Surrogate-model predictions for known or invented materials (not calculations).

With ML-hybrid DFT (HSE06), we obtain for H at an interstitial site in Cu2HgGeSeS3 (space group Cm) (remark: further charges may be stable) an E(+/0) - E_VBM of 0.93 eV.